dititanium nitride (Ti₂N) in P4₂/mnm
functional: ML-DFT-r2SCAN
phonon-limited resistivity at 300 K: 23.0 μΩ cm

NiCoAl₁₂Ge₄ in Cm
functional: ML-DFT-r2SCAN
phonon-limited resistivity at 300 K: 26.4 μΩ cm

Cu₈AlSrBaSi in P1
functional: ML-DFT-r2SCAN
phonon-limited resistivity at 300 K: 29.0 μΩ cm

Mo₂TaTe₆ in C2/m
functional: ML-PBEsol + SOC
phonon-limited resistivity at 300 K: 134 μΩ cm

NiScB in Cmcm
functional: ML-DFT-r2SCAN
phonon-limited resistivity at 300 K: 22.2 μΩ cm

GaLaCuSi3 in Fmmm
functional: ML-DFT-r2SCAN
phonon-limited resistivity at 300 K: 33.8 μΩ cm

TaWB3 in Cmcm
functional: ML-DFT-PBEsol
phonon-limited resistivity at 300 K: 13.5 μΩ cm

Ti2MoNi in Fm-3m
functional: ML-DFT-r2SCAN
phonon-limited resistivity at 300 K: 18.2 μΩ cm

Zr10Be6S in P-31m
functional: ML-DFT-r2SCAN
phonon-limited resistivity at 300 K: 147 μΩ cm

Ni₄Ga₂Zn₈Ba₃ in Pm
functional: ML-PBEsol + SOC
phonon-limited resistivity at 300 K: 56 μΩ cm

Pt₂Mo in Immm
functional: ML-DFT-PBEsol
phonon-limited resistivity at 300 K: 14.3 μΩ cm

Zr₄MgCaN₆ in Pmmm
functional: ML-DFT-r2SCAN
phonon-limited resistivity at 300 K: 31.0 μΩ cm